Surrogate-model predictions

Formula  Case  Method  Fixed-charge binding energy (q = +1) [eV]
diamond (C)  Si on C's site next to interstitial Na  surrogate HSE06  -0.18